Rough figures, taken from calculations and perturbed at random.

Within approximate r²SCAN, the 3D migration energy E_m (upper bound) for interstitial Hf diffusion in hexagonal GaN (P63mc, wurtzite, q=+2) (remark: In r2SCAN a form with the displaced host atom further from the guest, or the host further rearranged, lies up to 0.1 eV below the lowest compact form) comes to about 1.98 eV.
The electron injection barrier obtained with approximate r²SCAN with HSE06 band edges for VRh on 4H-SiC(000-1) (remark: this method failed its lab check) is about 1.1 eV.
For the metastable (4+/3+) defect level below the bottom of the conduction band of a nearest-neighbor N_{O}–Li_{Ga} pair in β-Ga2O3, approximate HSE06 yields 3.37 eV.
Based on approximate r²SCAN, the segregation energy from bulk InP for Be replacing Ga or In at the interface of In0.5Ga0.5As grown on InP(001) (at a coverage of 1.43 × 10¹⁴ atoms cm⁻²) is estimated at -0.19 eV.
For the (3+/+) defect level above the top of the valence band of a nearest-neighbor v_{O}–F_{O} pair in rutile SnO2 (P42/mnm), approximate r²SCAN yields 1.77 eV.
The value we adopt for the approximate HSE06 association energy for Fermi energy at the valence band edge (positive means attraction) of a nearest-neighbor Sn_{Ga}–Si_{Ga} pair in monoclinic InGaZnO4 (P2/m, ordered alloy phase) is -1.07 eV.
Here the 3D migration energy E_m (upper bound) for interstitial O diffusion in hexagonal AlN (P63mc, wurtzite, q=-2) is given by approximate r²SCAN as about 1.45 eV.
Next is a nearest-neighbor Nb_{Sn}–N_{O} pair in tetragonal rutile SnO2, where approximate HSE06 puts the association energy for neutral pair from neutral constituents (positive means attraction) at about 1.5 eV.
The approximate r²SCAN 3D migration energy E_m (upper bound) for interstitial B diffusion in hexagonal Si3N4 (P63/m, β-phase, q=+1) is about 2.39 eV.
For Cr dissolved in W at 500 K, the segregation energy at the most favorable site at the approximate r²SCAN level of theory is -0.83 eV.
Next is the Al0.9375Ga0.0625N/Al0.75Ga0.25N heterojunction, pseudomorphic on GaN(0001), where approximate HSE06 + spin-orbit coupling puts the band offset CBM(Al0.75Ga0.25N) − CBM(Al0.9375Ga0.0625N) at -0.2 eV.
The approximate r²SCAN+rVV10 with HSE06 band edges band offset CBM(BaSe3) − CBM(La2Zr2O7) for tetragonal BaSe3(001) deposited on pyrochlore La2Zr2O7(110) is -2.52 eV.
The table lists the approximate r²SCAN+rVV10 with HSE06 band edges band offset CBM(GaS) − CBM(antimonene) for monolayer GaS stacked on monolayer antimonene as about -0.08 eV.
Method: approximate HSE06 + spin-orbit coupling; property: band offset VBM(Al0.75Ga0.25Sb) − VBM(InAs); structure: the Al0.75Ga0.25Sb/InAs heterojunction, pseudomorphic on GaSb(001); value: about 0.27 eV.
